Sc2Pd9Sn (P4/mmm, #123) by ML-r2SCAN meta-GGA -> CIELAB lightness L* 81.3
MgAgCo2 (I4/mmm, #139) by ML-r2SCAN meta-GGA -> DOS(EF) (with SOC) 0.461 per eV per atom